Machine-learning estimates for materials that may not exist

| formula | space group | case | theory | remark | result |
|---|---|---|---|---|---|
| a-Te-Sb-Ge-As-S (23 at.% Sb, 14 at.% Ge, 14 at.% As and 6 at.% S, balance Te) | - | - | ML-r2SCAN+D3 | a learned potential made the glass | formation energy 0.03 eV/atom |
| N8H4Cl2S8 | Pmmm | - | ML-r2SCAN+rVV10 | - | plasma frequency 1.87 eV |
| HfAl<sub>3</sub>/diamond(110) contact | - | - | ML-r2SCAN with HSE06 band edges | this method failed a lab check | electron barrier 4.36 eV |
| gallium lead telluride (Ga<sub>2</sub>PbTe) | I-42d | (100) surface plane | ML-DFT-r2SCAN | - | work function 4.19 eV |
| Cs<sub>7</sub>Sn<sub>7</sub>SbSe<sub>12</sub> | R3 | - | ML-DFT-r2SCAN | - | bulk modulus 12.0 GPa |
| I4/mmm Ca4Sb2O(001) on I4/mcm SrS2(100) | - | - | ML-r2SCAN+rVV10 with HSE06 band edges | - | valence offset (film less substrate) 0.70 eV |
| CoAl(110)/β-YF3-type YF<sub>3</sub>(010) interface | - | - | ML-r2SCAN+rVV10 with HSE06 band edges | - | electron barrier 3.68 eV |
| Mn<sub>2</sub>Pd<sub>8</sub>Ga<sub>3</sub>Ag<sub>2</sub>Si | P4mm | (112) surface plane | ML-DFT-r2SCAN | - | surface energy 1.28 J/m² |
| a-As-Li-Sb (40 at.% Li and 13 at.% Sb, balance As) | - | - | ML-DFT-r2SCAN | a learned potential made the glass | static dielectric constant 18.2 |
| VB<sub>2</sub>O<sub>5</sub> | Amm2 | - | ML-r2SCAN+U, with HSE06's ε∞ | - | static dielectric constant 5.93 |
| TiPdZnIn intermetallic | F-43m | (110) surface plane | ML-DFT-r2SCAN | - | work function 4.51 eV |
| MgAl3SiP5 | P1 | Al and Si on each other's sites, charge: 0 | ML-DFT-r2SCAN | - | energy to exchange two nearby atoms 0.26 eV |